- AuPtNbTa [P4mm]: ML-DFT-r2SCAN L* value 77.9
- Ga4Rh2Co [P4/mmm]: ML-DFT-r2SCAN ratio of bulk modulus to shear modulus 3.26
- C2/m CuAl(11-2) on Pnma TiB(001): ML-r2SCAN+rVV10 contact potential difference Φ(CuAl) − Φ(TiB) 0.66 eV
- C10H12BrN5O3 [P21]: ML-r2SCAN+rVV10 hole effective mass along c 6.4 m_e